Throughout this document, values are a machine-learned model's estimates of what the named functional would produce, not calculations or measurements. Some random noise has been added.

The predicted binding energy (energy released when two neutral defects form a neutral pair) for substitutional Sc as a nearest neighbour of a substitutional Al atom in Si (Fd-3m), using ML-estimated HSE06, is about 1.0 eV.
The ML-estimated HSE06 data give the stepwise interstitial binding energy for the Mo_i defect added to a vacancy whose nearest neighbours include one S in Ge (remark: all defects neutral) as 2.7 eV.
For a system consisting of Ni(111) on rutile-type IrO2(110) with S at 3.8 atoms per nm² where the two meet (remark: not checked against measurements), the ML-estimated r2SCAN work of separation after relaxation is 1.8 J/m2.
With exchange and correlation described by ML-estimated HSE06, the defect binding energy (pair and separate parts all uncharged, positive means bound) for the 1NN complex of Ag at an interstitial site with one Au atom in place of a host Ge atom in Ge is about 1.09 eV.
